Estimates for ideal, clean interfaces

Formula	Method	Remark	Work of separation [J/m²]
P-6m2 WC(10-10) on P63/mmc Na3P(0001)	ML-r2SCAN+rVV10	this method failed a lab check: work of separation	1
cubic LaN (100)/orthorhombic InSbS3 (001) interface	ML-r2SCAN+rVV10	-	0.7
cementite-type Cr3C (011)/tetragonal YB4 (110) interface	ML-r2SCAN+rVV10	-	4.7
cubic SiC2N4 (110)/zircon-type ZrSiO4 (100) interface	ML-r2SCAN+rVV10	-	0.5
hexagonal Zr (10-10)/C40 TaGe2 (10-10) interface	ML-r2SCAN+rVV10	-	4.6
Pnnm InS(100) on Fm-3m K2Te(110)	ML-r2SCAN+rVV10	-	0.4
R-3 Mo3Te4(10-11) on I-42d SiO2(001)	ML-r2SCAN+rVV10	this method failed a lab check: work of separation	0.8
TiN (001)/Sr2TiO4 (001)	ML-r2SCAN+rVV10	this method failed a lab check: a work of adhesion's change between two substrates	0.9
tetragonal Pd4Se (100)/trigonal BaSb2O6 (10-12) interface	ML-r2SCAN+rVV10	this method failed a lab check: work of separation	1.6
Pm-3m LuMg(110) on P63/mmc MoS2(0001)	ML-r2SCAN+rVV10	this method failed a lab check: work of separation	1.5
P63/mmc Nb4AlC3(0001) on P4/mbm YB4(100)	ML-r2SCAN+rVV10	-	3
tetragonal Co2B (110)/hexagonal Sr (10-10) interface	ML-r2SCAN+rVV10	-	3.1
tetragonal NbAs (101)/cubic CdF2 (111) interface	ML-r2SCAN+rVV10	this method failed a lab check: work of separation	1.3
fcc Au (111)/cubic Xe (100) interface	ML-r2SCAN+rVV10	this method failed a lab check: work of separation	0.3
Cr (110)/Nb-terminated NbB2 (0001)	ML-r2SCAN+rVV10	this method has passed no lab check, and failed one on pairs that react	4.8
Cd(0001) on Ru-ended RuSi(111) (caesium chloride structure)	ML-r2SCAN+rVV10	this method has passed no lab check, and failed one on pairs that react	2.2